Estimated by a model fitted to DFT

- I4/mmm TiAl3(112) on Fm-3m Ag(111): surrogate r2SCAN+rVV10 work of separation 2.28 J/m²
- TiSi₂(111) (Fddd)/Si₃N₄(101̄0) (P6₃/m) interface: surrogate r2SCAN+rVV10 (remark: this method failed a lab check: work of separation) work of separation 2.11 J/m²
- Ir(001)/Mo₂C(111) interface: surrogate r2SCAN+rVV10 (remark: this method has passed no lab check, and failed one on pairs that react) work of separation 4.63 J/m²
- Al3Sc(111) on B-ended ZrB2(0001) (aluminium diboride structure): surrogate r2SCAN+rVV10 (remark: this method has passed no lab check, and failed one on pairs that react) work of separation 3.94 J/m²